Calculated results with some random noise added

With approximate DFT-HSE06, we obtain for an arsenic substitutional neighboring a tin substitutional ($\mathrm{As_{Si}}$–$\mathrm{Sn_{Si}}$) in c-elemental silicon an association energy (isolated defects minus complex) for neutral defects of 0.51 eV. Calculations on a fluorine dopant on an oxygen site neighboring interstitial hydrogen ($\mathrm{F_{O}}$–$\mathrm{H_{i}}$) in monoclinic hafnium(IV) oxide with approximate DFT-HSE06 yield an association energy (isolated defects minus complex) for ($\mathrm{F_{O}}$-$\mathrm{H_{i}}$)′′ from $\mathrm{F_{O}}$′ + $\mathrm{H_{i}}$′ of 0.5 eV. Calculations on Be on Si's site next to interstitial H in 4H-SiC (space group P63mc) with approximate DFT-HSE06 yield an association energy (isolated defects minus complex) for ($\mathrm{Be_{Si}}$-$\mathrm{H_{i}}$)′ from $\mathrm{Be_{Si}}$′′ + $\mathrm{H_{i}}^{•}$ of 2.96 eV. Calculations on a fluorine dopant on an oxygen site neighboring a tin dopant on a silicon site ($\mathrm{F_{O}}$–$\mathrm{Sn_{Si}}$) in α-quartz silicon(IV) oxide with approximate DFT-HSE06 yield an association energy (isolated defects minus complex) for Fermi energy at the valence band edge of 0.73 eV. With approximate DFT-HSE06, we obtain for a magnesium dopant on a zirconium site neighboring a nitrogen dopant on an oxygen site ($\mathrm{Mg_{Zr}}$–$\mathrm{N_{O}}$) in monoclinic zirconium(IV) oxide (remark: Mg_Zr–N_O(+5) has rearranged away from the named sites; Mg_Zr–N_O(+5) may not be converged) an association energy (isolated defects minus complex) for ($\mathrm{Mg_{Zr}}$-$\mathrm{N_{O}}$)$^{•••••}$ from $\mathrm{Mg_{Zr}}^{×}$ + $\mathrm{N_{O}}^{•••••}$ of 2.92 eV. With approximate DFT-HSE06, we obtain for a germanium dopant on a silicon site neighboring a silicon-on-nitrogen antisite defect ($\mathrm{Ge_{Si}}$–$\mathrm{Si_{N}}$) in beta-trisilicon tetranitride (remark: Ge_Si–Si_N can rearrange into a lower defect) an association energy (isolated defects minus complex) for ($\mathrm{Ge_{Si}}$-$\mathrm{Si_{N}}$)′ from $\mathrm{Ge_{Si}}^{×}$ + $\mathrm{Si_{N}}$′ of 2.39 eV. Calculations on F on O's site next to Sr on Hf's site in HfZrO4 (space group Pc) (an ordered alloy) with approximate DFT-HSE06 (remark: the host may rearrange around F_O–Sr_Hf(+1)) yield an association energy (isolated defects minus complex) for ($\mathrm{F_{O}}$-$\mathrm{Sr_{Hf}}$)$^{•}$ from $\mathrm{F_{O}}^{•}$ + $\mathrm{Sr_{Hf}}^{×}$ of 0.49 eV. Calculations on Hf on Ga's site next to Ti on Ga's site in β-Ga2O3 (space group C2/m) with approximate DFT-HSE06 yield an association energy (isolated defects minus complex) for ($\mathrm{Hf_{Ga}}$-$\mathrm{Ti_{Ga}}$)$^{•}$ from $\mathrm{Hf_{Ga}}^{•}$ + $\mathrm{Ti_{Ga}}^{×}$ of -0.37 eV.